monoclinic HfTe3(001)/cubic CaSe(100)
functional: ML-r²SCAN+rVV10
interface dipole: 0.19 eV

rock-salt LiF(100)/monoclinic Y2SiO5(10-1), coincidence cell 2
functional: ML-r²SCAN+rVV10
interface dipole: -1.21 eV

cubic ZnSe(110)/tetragonal ZnGeP2(100)
functional: ML-r²SCAN+rVV10
interface dipole: 0.07 eV

cubic TaN(100)/tetragonal CdZnTe2(100) [zincblende (110)]
functional: ML-r²SCAN+rVV10
interface dipole: -1.31 eV